Read every value below as a machine-learned estimate of what the stated method would give, not as a calculation or measurement. Some random noise has been added.

With the estimated HSE06 functional, the binding energy (drop in energy from two distant neutral defects to one neutral pair) for P on the Mo sublattice paired with the Te monovacancy at nearest-neighbour distance in single-layer MoTe2 works out to 2.3 eV.
For a system consisting of the Ag(001)/SiO2(111) (α-cristobalite structure) stack with 11.4 F atoms per square nanometre between the layers (remark: this method failed a lab check: a work of adhesion's change between two substrates), the estimated r2SCAN+rVV10 relaxed separation work (lower of the values for leaving the impurity on the film or on the substrate) is about 1.2 J/m2.
Checked the estimated r2SCAN bulk-to-interface segregation energy for interstitial B at the interface of TiN on SiGe(001) (remark: an idealized interface) and got about -3.5 eV.
At the estimated HSE06 level, the binding energy for neutral pair from neutral constituents (isolated defects minus complex) for substitutional B on the Ga site adjacent to substitutional Cu on the Ga site in wurtzite GaN is 0.65 eV.
The predicted interstitial-to-cluster binding energy for the Ru interstitial held at a dopant-vacancy complex of composition Sb4V in α-Ge (remark: all defects neutral), using estimated HSE06, is 1.7 eV.
Density functional theory with estimated HSE06 puts the association energy (> 0 is attractive) for neutral pair from neutral constituents for a Cr–Cl defect pair (Cr<sub>Zr</sub>–Cl<sub>O</sub>) in baddeleyite (zirconium dioxide) at 5.27 eV.
Method: estimated HSE06; property: binding energy (positive if they attract) (between neutral defects); structure: the complex formed by a Fe dopant on a Si site and a Zr dopant on a Si site in zinc-blende Si0.5Ge0.5 (ordered alloy); value: about 1.1 eV.
Going by estimated r2SCAN+rVV10, the work of adhesion (energy per area to part the interface into relaxed surfaces, leaving the impurity where the energy is lower) for Ni(111) deposited over 0.45 ML of H on ZrO2(111) (baddeleyite structure) (remark: this method failed a lab check: a work of adhesion's change between two substrates) should be 0.5 J/m2.
We consider S on Ge's site next to Sb on Ge's site in zinc-blende SiGe (F-43m, an ordered alloy), for which the estimated HSE06 Eb (neutral pair from neutral constituents, energy released on pairing) is about 0.4 eV.
The estimated r2SCAN result for the work of separation (relaxed, with the impurity staying on whichever surface gives the lower energy) of the Sr(001)/Ti-terminated TiB2(0001) (aluminium diboride structure) interface with 6.3 atoms/nm² of Al (remark: not checked against measurements) is 1.96 J/m2.
Note on a nearest-neighbor P_C–Zr_i pair in 3C-silicon carbide (F-43m, no. 216): binding energy (positive if they attract) (between neutral defects) with estimated HSE06 is 0.7 eV.
Property: relaxed work of separation (cost per unit area of detaching the film, with the impurity on the more favourable face); system: an overlayer of Sn(100) on NbO(110) (niobium monoxide structure) with 4.7e14 Zr atoms per square centimetre at the buried interface (remark: this method has passed no lab check, and failed one on pairs that react); estimated r2SCAN+rVV10 value: 3.35 J/m2.
We report the estimated HSE06 complex binding energy (neutral pair from neutral constituents, positive means attraction) for a silver–scandium defect pair (Ag<sub>i</sub>–Sc<sub>i</sub>) in 3C-GaP as 0.6 eV.
The estimated HSE06 number for the interstitial-to-cluster binding energy of the defect in diamond cubic silicon made by adding an extra Ta atom between lattice sites to the C2V cluster (remark: all defects neutral) is about 4.6 eV.
The value we adopt for the estimated r2SCAN segregation energy (negative when the best interface site is more stable than a site inside the semiconductor) of an interface between IrSi and Si(110) containing Ga substituting for Si (remark: an idealized interface) is -1.21 eV.
If estimated HSE06 is used for B on Ge's site next to N on Ge's site in diamond-cubic Ge (Fd-3m), the resulting binding energy Eb (energy cost of separating the pair) for neutral pair from neutral constituents is 0.7 eV.
Checked the estimated HSE06 association energy (neutral defects, energy released on pairing) for a vacancy of O next to Cu on Al's site in α-Al2O3 (R-3c) and got 5.60 eV.
